Estimates for ideal, clean interfaces

| compound | method | remark | ideal work of separation [J/m²] |
|---|---|---|---|
| film of Fd-3m calcium pyrotantalate (100) on Pnma strontium carbonate (101) | ML-predicted r²SCAN+rVV10 | - | 0.83 |
| Fd-3m LaRu2(100) on Cmce Bi2TeO6(010) | ML-predicted r²SCAN+rVV10 | this method failed a lab check: work of separation | 3.02 |
| film of Pm-3m cesium chloride (110) on Fm-3m sodium bromide (110) | ML-predicted r²SCAN+rVV10 | - | 0.58 |
| scandium oxide (110)/titanium aluminide (101) interface | ML-predicted r²SCAN+rVV10 | this method failed a lab check: a work of adhesion's change between two substrates | 1.58 |
| film of Pm-3m potassium magnesium fluoride (100) on P4_12_12 MgAs4(100) | ML-predicted r²SCAN+rVV10 | - | 0.33 |
| R-3m Ba3As2O8(01-12) on P-43m Cu3VSe4(110) | ML-predicted r²SCAN+rVV10 | - | 1 |
| barium fluoride (111)/zirconium(0001) interface | ML-predicted r²SCAN+rVV10 | this method failed a lab check: a work of adhesion's change between two substrates | 0.86 |
| film of I4/mmm VNi3(112) on Pm-3m ScRh3(110) | ML-predicted r²SCAN+rVV10 | - | 4.45 |
| P-3m1 Ta2C(0001) on Pnma Ir2Si(010) | ML-predicted r²SCAN+rVV10 | - | 6.04 |
| film of Fm-3m LaMg3(110) on Cmc2_1 rubidium trisulfide (100) | ML-predicted r²SCAN+rVV10 | this method failed a lab check: work of separation | 1.8 |
| film of Fm-3m silver(110) on P-3m1 neodymium oxyselenide (0001) | ML-predicted r²SCAN+rVV10 | this method failed a lab check: work of separation | 0.86 |
| film of R-3m RbErO2(0001) on Fm-3m rubidium bromide (100) | ML-predicted r²SCAN+rVV10 | - | 0.16 |